- monoclinic Hf<sub>2</sub>Ti<sub>3</sub>Ni<sub>4</sub>Ge<sub>8</sub>O<sub>29</sub> (C2): ML-r2SCAN+U shifted to the HSE06 gap birefringence at long wavelengths 0.06
- orthorhombic HfCeO<sub>4</sub> (Cmmm): ML-r2SCAN shifted to the HSE06 gap birefringence at long wavelengths 0.18
- triclinic C<sub>12</sub>H<sub>9</sub>SeBr<sub>4</sub>OS (P-1): ML-r2SCAN+rVV10 shifted to the HSE06 gap birefringence at long wavelengths 0.5
- triclinic Ge<sub>28</sub>H<sub>12</sub>F<sub>4</sub>N<sub>4</sub>O<sub>2</sub>S<sub>2</sub> (P-1): ML-r2SCAN+rVV10 shifted to the HSE06 gap birefringence at long wavelengths 0.3